Compound; Space group; Case; Functional; Remark; Result
non-crystalline 38.9Ta₂O₅-61.1ZrO₂ (mol%); -; -; ML-r²SCAN+rVV10; a learned potential made the glass; mass per unit volume 6.90 g/cm^3
SrSn₀.₅Ti₀.₅O₃/LaScO₃ heterostructure, pseudomorphic on SrTiO₃(001); -; -; an ML model of a dielectric-dependent hybrid+SOC; this method failed a lab check; hole barrier from SrSn₀.₅Ti₀.₅O₃ into LaScO₃ -0.43 eV
Zr₃Te(110) grown on PbBrF(001); -; -; ML-r²SCAN+rVV10; this method failed a lab check; work of separation W_sep 1.39 J/m^2
H5BNBr; Cmc21; -; ML-r²SCAN; -; optical dielectric constant calculated with r2SCAN 2.61
Cs5GeP3; Pnma; P and Cs on each other's sites, charge: 0; ML-r²SCAN+rVV10; -; site-exchange energy for two neighboring atoms 2.77 eV
Ta; Im-3m; dilute Si solute; ML-r²SCAN; -; solution energy E_sol (elemental solute reference) -0.68 eV
K₅CuAs₂ (201̄) surface; P1̄; -; ML-r²SCAN; -; specific surface energy 0.24 J/m^2
Cs₄Sn₉S₉; P1̄; -; ML-r²SCAN; -; E_form -0.74 eV atom⁻¹
LaH2 on SiGe(110); -; -; ML-r²SCAN; -; areal energy density of the interface -0.02 J/m^2
Sc₄Se₂AsS; P2/m; -; ML-r²SCAN; -; plasma energy 3.96 eV
TiSe₂(0001)/Bi₂GeTe₄(0001); -; -; ML-r²SCAN+rVV10 with HSE06 band edges; this method failed a lab check; barrier height ΦBn 0.30 eV
amorphous SiO2/HfO2 with an oxide layer of 75% Sc and 25% Te; -; -; ML-r²SCAN; "a learned potential made the glass; this method failed a lab check; the HfO2 is largely crystalline"; Vth shift -0.282 V
V3Pd on 3C-SiC(110); -; -; ML-r²SCAN with HSE06 band edges; this method failed a lab check; barrier height ΦBn 0.34 eV
SrEu₂SbBr₃ (101) surface; P4/mmm; -; ML-RPBE; -; RPBE adsorption energy of N 0.86 eV
non-crystalline Sb₄₄Hf₅Nb₅₁; -; -; ML-r²SCAN with HSE06's shift; "a learned potential made the glass; this method failed a lab check"; estimated Tauc gap energy ET 2.12 eV
Ba₀.₅Pb₀.₅Hf₀.₂₅Ti₀.₇₅O₃/AgSbO₃ heterostructure, pseudomorphic on BiSc₀.₇₅In₀.₂₅O₃(001); -; -; an ML model of a dielectric-dependent hybrid+SOC; this method failed a lab check; electron barrier from Ba₀.₅Pb₀.₅Hf₀.₂₅Ti₀.₇₅O₃ into AgSbO₃ -1.81 eV